* Ba4MgSi2N6 (Fddd, No. 70), carbon substitutional on nitrogen (C_N): ML-DD-RSH-CAM (remark: further charges may be stable) charge-state transition level (+/0) referenced to the VBM 0.4 eV
* niobium pentoxide (C2/c, No. 15), hydrogen in an interstitial position (H_i): ML-r2SCAN with HSE06 band edges (remark: further charges may be stable) charge-state transition level (+/0) referenced to the VBM 3.7 eV
* barium molybdate (I41/a, No. 88), hydrogen in an interstitial position (H_i): ML-DD-RSH-CAM (remark: further charges may be stable) charge-state transition level (+/0) referenced to the VBM 5.2 eV
* TiFe2O4 (P42/mbc, No. 135), chlorine substitutional on oxygen (Cl_O): ML-DFT-HSE06 (remark: further charges may be stable) charge-state transition level (+/0) referenced to the VBM 1.5 eV
* La2VO6 (I41/acd, No. 142), vanadium antisite on the lanthanum site: ML-DFT-HSE06 (remark: further charges may be stable) charge-state transition level (+/0) referenced to the VBM 1.6 eV
* Sr4Mn2O7 (P21/c, No. 14), fluorine substitutional on oxygen (F_O): ML-r2SCAN with HSE06 band edges (remark: further charges may be stable) charge-state transition level (+/0) referenced to the VBM 2.5 eV
* ordered Cd0.5Zn0.5Se (P3m1, No. 156), selenium antisite on the zinc site (Se_Zn): ML-r2SCAN+rVV10 with HSE06 band edges (remark: further charges may be stable) charge-state transition level (+/0) referenced to the VBM 0.4 eV
* Ba3Si2As4 (C2/c), Se on As's site: ML-DD-RSH-CAM (remark: further charges may be stable) charge-state transition level (+/0) referenced to the VBM 1.4 eV
* beryllium sulfide (P63mc, No. 186), interstitial sulfur (S_i): ML-r2SCAN with HSE06 band edges (remark: further charges may be stable) charge-state transition level (+/0) referenced to the VBM 0.8 eV
* BiCuW2O8 (P-1, No. 2), interstitial bismuth (Bi_i): ML-DFT-HSE06 (remark: further charges may be stable) charge-state transition level (+/0) referenced to the VBM 1.6 eV
* Rb2Pb2O3 (I213, No. 199), thallium substitutional on lead (Tl_Pb): ML-r2SCAN with HSE06 band edges (remark: further charges may be stable) charge-state transition level (+/0) referenced to the VBM 0.3 eV
* Ra3AlP3 (Pnma, No. 62), aluminum antisite on the phosphorus site (Al_P): ML-r2SCAN with HSE06 band edges (remark: further charges may be stable) charge-state transition level (+/0) referenced to the VBM 0.5 eV